ML-r2SCAN+rVV10 with HSE06 band edges predicts that a Sb-for-Sn substitution (Sb_Sn) in Ag2MgSnSeS3 (Cm) (at the chemical potential limit most favorable to the defect) (remark: further charges may be stable) has an E_f(q = +1, EF = E_VBM) of 0.04 eV.
ML-r2SCAN with HSE06 band edges gives H on S's site in Cu2ZnGeS4 (Pmn21) (in the growth that favours it most) (remark: further charges may be stable) an E_f(q = +1, EF = E_VBM) of 1.35 eV.
ML-r2SCAN+rVV10 with HSE06 band edges predicts that a Mo-for-Nb substitution (Mo_Nb) in K3NbTe4 (Pnma) (at the chemical potential limit most favorable to the defect) (remark: further charges may be stable) has an E_f(q = +1, EF = E_VBM) of -0.66 eV.
ML-r2SCAN with HSE06 band edges gives a F vacancy defect (Va_F) in Na6Ca8V3O14F9 (C2/c) (at the chemical potential limit most favorable to the defect) (remark: further charges may be stable) an E_f(q = +1, EF = E_VBM) of -2.58 eV.
ML-r2SCAN with HSE06 band edges predicts that a N-for-O substitution (N_O) in Ba6La2Al4O15 (C2) (at the chemical potential limit most favorable to the defect) (remark: further charges may be stable) has an E_f(q = +1, EF = E_VBM) of 0.54 eV.
ML-r2SCAN+rVV10 with HSE06 band edges gives Mg on Zn's site in CdZnSe2 (P-4m2) (in the growth that favours it most) (remark: further charges may be stable) an E_f(q = +1, EF = E_VBM) of 0.45 eV.
ML-r2SCAN with HSE06 band edges gives a Gd-for-Na substitution (Gd_Na) in KNaC2 (Pnma) (at the chemical potential limit most favorable to the defect) (remark: further charges may be stable) an E_f(q = +1, EF = E_VBM) of -0.92 eV.
ML-r2SCAN with HSE06 band edges predicts that a F-for-Se substitution (F_Se) in ScSe2 (C2/m) (at the chemical potential limit most favorable to the defect) (remark: further charges may be stable) has an E_f(q = +1, EF = E_VBM) of 0.84 eV.
ML-r2SCAN with HSE06 band edges predicts that N on the B site (N_B) in Ca3BN3 (P63/m) (at the chemical potential limit most favorable to the defect) (remark: further charges may be stable) has an E_f(q = +1, EF = E_VBM) of 2.20 eV.
ML-r2SCAN+rVV10 with HSE06 band edges predicts that V on Sn's site in SnSe (Pnma) (in the growth that favours it most) (remark: further charges may be stable) has an E_f(q = +1, EF = E_VBM) of 1.13 eV.
ML-r2SCAN with HSE06 band edges predicts that interstitial Se in Ca3SeTe2 (P-3m1) (in the growth that favours it most) (remark: further charges may be stable) has an E_f(q = +1, EF = E_VBM) of 1.90 eV.
ML-r2SCAN with HSE06 band edges predicts that a Nd-for-Hg substitution (Nd_Hg) in Hg2GeTe4 (I-42m) (at the chemical potential limit most favorable to the defect) (remark: further charges may be stable) has an E_f(q = +1, EF = E_VBM) of 0.97 eV.
ML-r2SCAN+rVV10 with HSE06 band edges gives a N-for-S substitution (N_S) in GeSeS (P21/c) (at the chemical potential limit most favorable to the defect) (remark: further charges may be stable) an E_f(q = +1, EF = E_VBM) of 2.82 eV.
ML-r2SCAN with HSE06 band edges gives Y on Sr's site in LiSr2ReN4 (P21/m) (in the growth that favours it most) (remark: further charges may be stable) an E_f(q = +1, EF = E_VBM) of -1.75 eV.
ML-r2SCAN+rVV10 with HSE06 band edges gives Se on the As site (Se_As) in AlAsSe3 (Pnma) (at the chemical potential limit most favorable to the defect) (remark: further charges may be stable) an E_f(q = +1, EF = E_VBM) of 0.30 eV.
ML-r2SCAN with HSE06 band edges predicts that an Al-for-Sb substitution (Al_Sb) in MgTa2Rh3Sb3 (P2) (at the chemical potential limit most favorable to the defect) (remark: further charges may be stable) has an E_f(q = +1, EF = E_VBM) of 1.74 eV.
ML-r2SCAN with HSE06 band edges gives substitutional Ho on the Pd site in O₈Pd₃Zr (No. 1) (under the most favorable growth conditions for the defect) (remark: further charges may be stable) an E_f(q = +1, EF = E_VBM) of 2.29 eV.
ML-r2SCAN+rVV10 with HSE06 band edges predicts that Ag on the Mg site (Ag_Mg) in AgMg2GaSe4 (I-42m) (at the chemical potential limit most favorable to the defect) (remark: further charges may be stable) has an E_f(q = +1, EF = E_VBM) of 0.55 eV.
ML-r2SCAN with HSE06 band edges predicts that Zr on Sc's site in ScGa7N8 (Cm) (in the growth that favours it most) (remark: further charges may be stable) has an E_f(q = +1, EF = E_VBM) of -1.85 eV.
ML-r2SCAN+rVV10 with HSE06 band edges gives a Gd-for-Cd substitution (Gd_Cd) in cadmium selenide (F-43m) (at the chemical potential limit most favorable to the defect) (remark: further charges may be stable) an E_f(q = +1, EF = E_VBM) of -0.47 eV.
ML-r2SCAN with HSE06 band edges predicts that interstitial H (H_i) in strontium selenite (P21/m) (at the chemical potential limit most favorable to the defect) (remark: further charges may be stable) has an E_f(q = +1, EF = E_VBM) of -1.40 eV.
ML-r2SCAN with HSE06 band edges predicts that an O-for-P substitution (O_P) in Zn2Ge2As3P (C2) (at the chemical potential limit most favorable to the defect) (remark: further charges may be stable) has an E_f(q = +1, EF = E_VBM) of 1.67 eV.
ML-r2SCAN with HSE06 band edges gives an Al-for-Ti substitution (Al_Ti) in sillenite-type Bi12TiO20 (at the chemical potential limit most favorable to the defect) (remark: further charges may be stable) an E_f(q = +1, EF = E_VBM) of 1.01 eV.
ML-r2SCAN with HSE06 band edges gives a Se-for-Br substitution (Se_Br) in AlPaBr4Cl4 (I-4) (at the chemical potential limit most favorable to the defect) (remark: further charges may be stable) an E_f(q = +1, EF = E_VBM) of 0.16 eV.